Output of a DFT surrogate for materials that may not exist.

Task: estimate the ML-r2SCAN with HSE06 band edges result for RuGa on BeTe(001) (remark: this method failed a lab check).
Answer: n-type SBH 2.06 eV

Task: estimate the ML-HSE06 result for orthorhombic K$_3$PtH$_7$ (Fmm2).
Answer: predicted energy gap 4.21 eV

Q: What does ML-r2SCAN+rVV10 with HSE06 band edges give for InGaAs$_2$ (112) [zincblende (110)] covered by rhombohedral MoS$_2$ (0001)?
A: The band offset VBM(MoS$_2$) − VBM(InGaAs$_2$) is -0.59 eV.

Q: What does ML-r2SCAN give for a neutral Sc vacancy in orthorhombic ScMoB$_3$ (Cmcm) (scandium-rich environment)?
A: The E$_f$ is 4.53 eV.

Q: What does ML-r2SCAN+rVV10 give for tetragonal Ga$_4$GeAs$_2$S (I$\bar{4}$2m)?
A: The predicted energy gap is 1.02 eV.

Task: estimate the ML-r2SCAN result for monoclinic YTa$_2$Cu$_5$Ru$_4$ (Pm).
Answer: formation energy -0.18 eV/atom

Task: estimate the ML-r2SCAN result for monoclinic MgSb$_2$B$_{28}$ (Cm).
Answer: effective mass of a hole (m*$_h$) 0.88 m_e

Task: estimate the ML-r2SCAN+rVV10 with HSE06 band edges result for bcc W (100) on a Ca$_3$AsN (001) substrate, lattice match 2 (remark: this method failed a lab check).
Answer: n-type SBH 0.67 eV

Q: What does ML-r2SCAN+rVV10 give for hexagonal ZnTi$_2$B$_6$ (P6/mmm)?
A: The formation energy is -0.70 eV/atom.

Task: estimate the ML model of a learned potential result for non-crystalline MgAlON (46.5 at.% Mg, 4 at.% Al, 43 at.% O and 6.4 at.% N).
Answer: dens. 2.87 g/cc

Q: What does ML-r2SCAN+rVV10 with HSE06 band edges give for Bi$_{12}$SiO$_{20}$ (100) covered by BaTe (100)?
A: The band offset VBM(BaTe) − VBM(Bi$_{12}$SiO$_{20}$) is 1.82 eV.

Task: estimate the ML-r2SCAN result for Be and Sc on each other's sites in Sc4BeB3O2 (P-6m2) (charge: 0).
Answer: swap energy ΔE$_{swap}$ for two nearby atoms 4.27 eV

Task: estimate the ML-r2SCAN+rVV10 result for rhombohedral TiHTeBr (R3m).
Answer: effective mass of a hole (m*$_h$) 0.83 m_e

Q: What does ML-r2SCAN give for the a-ZrO$_2$/largely disordered NiTa interface, with 2 interfacial O atoms per nm² (remark: a learned potential made the glass; this method failed a lab check)?
A: The gate electrode EWF is 3.91 eV.

Q: What does ML-HSE06 give for the (102) surface of Gd2TiO5 (Pnma) (from the bulk band edges)?
A: The ionisation energy is 7.11 eV.

Q: What does ML-r2SCAN give for the (100) surface of Ba4ScYAl2O10 (P-1)?
A: The ionisation energy is 4.90 eV.